Values estimated by a neural network for real and hypothetical materials (not simulated directly).

Eu2 Ge1 N2 O2 [P-3m1, No. 164] by ML-r2SCAN => fractional change in magnetic moment per fractional change in volume 0.1
KNaCe2Ge2 [P42/mmc] by ML-r2SCAN => fractional change in magnetic moment per fractional change in volume 0.2
B8 Cu7 O19 [C2/c, No. 15] by ML-r2SCAN => fractional change in magnetic moment per fractional change in volume 0.1
Mn1 Ni2 Rh1 [P4/mmm, No. 123] by ML-r2SCAN => fractional change in magnetic moment per fractional change in volume 0.8
Gd2 Se4 Sr1 [Pnma, No. 62] by ML-r²SCAN+rVV10 => fractional change in magnetic moment per fractional change in volume 0.0
Ce1 Mg1 Pb1 [P6₃mc, No. 186] by ML-r2SCAN => fractional change in magnetic moment per fractional change in volume 0.2
Eu3 Ga1 O6 [P-1, No. 2] by ML-r2SCAN => fractional change in magnetic moment per fractional change in volume 0.1
Cd1 Mn3 N4 [I-42m, No. 121] by ML-r2SCAN => fractional change in magnetic moment per fractional change in volume 0.7
MgCr4Se8 [R3m] by ML-r2SCAN => fractional change in magnetic moment per fractional change in volume 0.5
ordered Ba₁.₅Sr₀.₅MnPd₂O₈ [P1, No. 1] by ML-r²SCAN+U => fractional change in magnetic moment per fractional change in volume 0.3
Ir2 Ni1 S4 [Fd-3m, No. 227] by ML-r2SCAN => fractional change in magnetic moment per fractional change in volume 4.5
FeAs₂ (iron diarsenide) [C2/m, No. 12] by ML-r2SCAN => fractional change in magnetic moment per fractional change in volume 3.0
Ga1 Mg2 N1 Ni1 [P4/mmm, No. 123] by ML-r2SCAN => fractional change in magnetic moment per fractional change in volume 3.2
Al2CoSn6 [Fm-3m] by ML-r2SCAN => fractional change in magnetic moment per fractional change in volume 5.2
Be6Ag5Ge8Ru2 [R3m] by ML-r2SCAN => fractional change in magnetic moment per fractional change in volume 2.8
CrCoAl12 [P4mm] by ML-r2SCAN => fractional change in magnetic moment per fractional change in volume 5.9
Al2 C2 Mn2 Ni3 Ta1 [R3m, No. 160] by ML-r2SCAN => fractional change in magnetic moment per fractional change in volume 1.5
Ca1 Cr3 O12 Y4 [P-1, No. 2] by ML-r²SCAN+U => fractional change in magnetic moment per fractional change in volume 0.3
Cr3 S4 Se2 [P3m1, No. 156] by ML-r²SCAN+rVV10 => fractional change in magnetic moment per fractional change in volume 0.6
Ba1 Ni1 S3 Sc1 [P-1, No. 2] by ML-r2SCAN => fractional change in magnetic moment per fractional change in volume 0.4
Ru5 Ta4 W1 [P4/mmm, No. 123] by ML-r2SCAN => fractional change in magnetic moment per fractional change in volume 5.2
C1 Ge6 Mn6 [P6/mmm, No. 191] by ML-r2SCAN => fractional change in magnetic moment per fractional change in volume 1.2
MnNbFeO6 [P42nm] by ML-r²SCAN+U => fractional change in magnetic moment per fractional change in volume 0.2
Al2 B2 Mn1 S4 Te3 [P1, No. 1] by ML-r²SCAN+rVV10 => fractional change in magnetic moment per fractional change in volume 0.1
Mn1 Pd1 Zn2 [Fm-3m, No. 225] by ML-r2SCAN => fractional change in magnetic moment per fractional change in volume 0.4
Co1 O5 Ra1 Yb2 [Immm, No. 71] by ML-r²SCAN+U => fractional change in magnetic moment per fractional change in volume 0.0
CaLaCo4Au4 [P4/mmm] by ML-r2SCAN => fractional change in magnetic moment per fractional change in volume 0.6
Mn5 Sc1 Ta4 [P4/mmm, No. 123] by ML-r2SCAN => fractional change in magnetic moment per fractional change in volume 2.3
Mo3 O6 Y1 [Cmmm, No. 65] by ML-r²SCAN+U => fractional change in magnetic moment per fractional change in volume 0.4
As4 Cr4 Ti1 [I4/m, No. 87] by ML-r2SCAN => fractional change in magnetic moment per fractional change in volume 1.3
Ca2 Cu1 O6 Tc1 [Cm, No. 8] by ML-r2SCAN => fractional change in magnetic moment per fractional change in volume 0.1